Values estimated by a neural network (not simulated directly)

Task: estimate the ML-r2SCAN result for a Fe₄Cu(1 2 1) slab (space group I4/m, no. 87).
Answer: surface energy per unit area 2.3 J/m2

Q: What does ML-r2SCAN give for a V₂AlC contact to GaN (101̄0)?
A: The interface energy per unit area is 0.8 J/m2.

Q: What does ML-HSE06 give for RbK₂FeO₃ (space group P2₁, no. 4)?
A: The predicted band gap Eg is 3.9 eV.

Task: estimate the ML-r²SCAN+rVV10 result for C₃₀H₂₆MnN₄Te₄S₂ (space group P1̄, no. 2).
Answer: electron effective mass 4 m0

Task: estimate the ML-HSE06 result for RbTbPdO3 (space group C2/m).
Answer: static dielectric constant ε0 12

Task: estimate the ML-r2SCAN result for AuKV₂S₄ (space group P3m1, no. 156).
Answer: bulk modulus B0 66 GPa

Q: What does ML-r²SCAN+rVV10 give for I4/mmm La₂O₂Te (102) on Fm3̄m MgO (100) (remark: this method failed a lab check)?
A: The interface separation energy is 0.6 J/m2.

Task: estimate the ML-PBEsol result for LaCs₆Se₆Te₂ (space group R3̄, no. 148).
Answer: shear modulus 6 GPa

Q: What does ML-r2SCAN give for a MoRe gate on a-HfSiO₄ (remark: a learned potential made the glass; this method failed a lab check)?
A: The eWF is 4.2 eV.

Q: What does ML-r²SCAN, quasi-harmonic to first order give for RbAg₂Au₃ (space group P6/mmm, no. 191)?
A: The direction-averaged linear expansion coefficient αL(300 K) computed with the r2SCAN functional is 20 ×10⁻⁶ K⁻¹.

Task: estimate the ML-r²SCAN+rVV10 result for Pm3̄m TbHg (110) on P4̄m2 InGaP₂ (100) [zincblende (110)] (remark: this method failed a lab check).
Answer: interface separation energy 1.9 J/m2

Q: What does ML-r2SCAN give for a single silicon impurity atom in bcc vanadium metal?
A: The solution energy relative to the elemental solute is -1.6 eV.

Task: estimate the ML-r²SCAN+D3 result for melt-quenched amorphous Ge₀.₂₄N₀.₁₂Te₀.₄₁Se₀.₂₃ (remark: a learned potential made the glass).
Answer: predicted Eg excluding tail states 1.2 eV

Task: estimate the ML-r2SCAN result for Ta4Ti3Co6 (space group R-3m).
Answer: plasma frequency ωp 2.4 eV

Task: estimate the ML-r2SCAN result for Sr2CrNi3P4 (space group P-1).
Answer: predicted band gap Eg 0.0 eV

Task: estimate the ML-r2SCAN result for a BeScAlO₄(0 1 0) slab (space group Pnma, no. 62) (from the bulk band edges).
Answer: VBM depth below vacuum 6.7 eV

Q: What does ML-r2SCAN give for melt-quenched amorphous Ta₀.₆Y₀.₂₉Ti₀.₁₁O₂.₁₅₅ (remark: a learned potential made the glass)?
A: The total dielectric constant (electronic + ionic) is 20.

Q: What does ML-r2SCAN give for a La₃Zn₄Rh₄(0 1 0) slab (space group Immm, no. 71)?
A: The electron work function is 3.4 eV.

Q: What does an ML model of the study of adsorption in HSE06 (starting from r²SCAN+rVV10's structures) give for the (010) surface of Ba2Al13Ni2Au6 (space group Cmmm)?
A: The HSE06 ΔE_ads(H) is -0.1 eV.

Q: What does ML-r²SCAN with HSE06's shift give for amorphous Ta47Bi28Ti13Al12 oxide (remark: a learned potential made the glass; this method failed a lab check)?
A: The predicted Eg (Tauc) is 4.2 eV.

Task: estimate the ML-r²SCAN+rVV10 result for the 1L MoTe₂/Ag (111) interface.
Answer: work of adhesion W_adh for rigid separation 0.8 J/m2

Task: estimate the ML-HSE06 result for CaMgBe₂Te₄ (space group Pmn2₁, no. 31).
Answer: predicted band gap Eg 2.9 eV

Task: estimate the ML-r²SCAN with HSE06's shift result for melt-quenched amorphous Hf₀.₉₄Ba₀.₀₆O₁.₉₄ (remark: a learned potential made the glass; this method failed a lab check).
Answer: predicted Eg (Tauc) 5.5 eV

Task: estimate the ML-r2SCAN result for Al₂₇As₂₅N₂ (space group P1, no. 1).
Answer: shear modulus 48 GPa